# ML estimates for materials that may not exist

We ran ML-HSE06 on Be$_{3}$B$_{6}$Ag$_{2}$ (R$\bar{3}$c) and found that its estimated E$_{g}$ is 0.00 eV.

When Na$_{3}$CuF$_{12}$ (R$\bar{3}$c) is calculated with ML-HSE06, the estimated E$_{g}$ is 2.18 eV.